Values estimated by a neural network for materials that may not exist.

1. ScIn3O3 [C2/m]: ML-r²SCAN rigidity modulus 24.2 GPa
2. CaLa₂MgIr [#123]: ML-r²SCAN rigidity modulus 21.5 GPa